Machine-learning estimates, not calculations

ML-HSE06 predicts that an Ag atom occupying a Hf lattice site next to a Na atom occupying a Hf lattice site (AgHf–NaHf) in monoclinic HfO₂ (remark: shallow levels aren't counted) has a (-4/-5) thermodynamic transition level above the valence band edge of 2.66 eV.
surrogate HSE06 predicts that Ge on Mo's site next to Sb on Mo's site in 2H-MoS2 in P63/mmc (remark: shallow levels aren't counted) has a (-1/-2) thermodynamic transition level above the valence band edge of 0.64 eV.
ML-estimated HSE06 predicts that an Al atom occupying a Sc lattice site next to a Li atom occupying a Sc lattice site (AlSc–LiSc) in bixbyite O₃Sc₂ (remark: shallow levels aren't counted) has a (0/-2) thermodynamic transition level above the valence band edge of 1.42 eV.
estimated HSE06 gives a W atom occupying an In lattice site next to a Be interstitial (W_In–Beᵢ) in CuAu-I ordered In₀.₅Ga₀.₅As in P-4m2 (an ordered alloy) (remark: shallow levels aren't counted) a (+3/+2) thermodynamic transition level above the valence band edge of 0.3 eV.
ML-predicted HSE06 predicts that an As atom occupying an O lattice site next to an O vacancy (AsO–VO) in ordered Hf₀.₅Zr₀.₅O₂ in Pc (an ordered alloy) (remark: shallow levels aren't counted) has a (+1/0) thermodynamic transition level above the valence band edge of 4.22 eV.
ML-HSE06 predicts that an Ag atom occupying a Sn lattice site next to a Mg atom occupying a Sn lattice site (AgSn–MgSn) in alpha-OSn in P4/nmm (remark: shallow levels aren't counted) has a (+1/0) thermodynamic transition level above the valence band edge of 0.08 eV.
ML-estimated HSE06 predicts that a Ba atom occupying a Zn lattice site next to a Ba atom occupying a Zn lattice site (BaZn–BaZn) in GaInO₄Zn in P2/m (an ordered alloy) (remark: shallow levels aren't counted) has a (+1/0) thermodynamic transition level above the valence band edge of 0.6 eV.
estimated HSE06 gives Hf on Al's site next to Mn on Al's site in wurtzite AlN in P63mc (remark: shallow levels aren't counted) a (+3/+2) thermodynamic transition level above the valence band edge of 0 eV.
estimated HSE06 predicts that a C interstitial next to an O interstitial (Cᵢ–Oᵢ) in low quartz (O₂Si) (remark: shallow levels aren't counted) has a (+2/+1) thermodynamic transition level above the valence band edge of 0.6 eV.
ML-HSE06 predicts that a B atom occupying a C lattice site next to a Cl atom occupying a Si lattice site (BC–ClSi) in 3C-CSi (remark: shallow levels aren't counted) has a (+2/+1) thermodynamic transition level above the valence band edge of 1.32 eV.
ML-HSE06 gives a Fe atom occupying an Al lattice site next to a N atom occupying an O lattice site (FeAl–NO) in alpha-Al₂O₃ (remark: shallow levels aren't counted) a (-2/-3) thermodynamic transition level above the valence band edge of 8.08 eV.
ML-HSE06 gives a Mo atom occupying a Hf lattice site next to a Ni atom occupying a Si lattice site (MoHf–NiSi) in HfO₄Si in I4₁/amd (remark: shallow levels aren't counted) a (-1/-2) thermodynamic transition level above the valence band edge of 4.06 eV.
ML-HSE06 gives a Be atom occupying an In lattice site next to a Se atom occupying an O lattice site (BeIn–SeO) in bixbyite In₂O₃ in Ia-3 (remark: shallow levels aren't counted) a (+1/-1) thermodynamic transition level above the valence band edge of 1.98 eV.
ML-estimated HSE06 predicts that a C atom occupying an O lattice site next to a S atom occupying an O lattice site (CO–SO) in alpha-quartz GeO₂ (remark: shallow levels aren't counted) has a (+3/+2) thermodynamic transition level above the valence band edge of 0.75 eV.
estimated HSE06 gives a P atom occupying an O lattice site next to a vanadium interstitial in monoclinic O₂Zr in P2₁/c (remark: shallow levels aren't counted) a (-1/-2) thermodynamic transition level above the valence band edge of 4.95 eV.
ML-HSE06 gives N on As's site next to W on Al's site in zinc-blende AlAs in F-43m (remark: shallow levels aren't counted) a (+1/0) thermodynamic transition level above the valence band edge of 1.39 eV.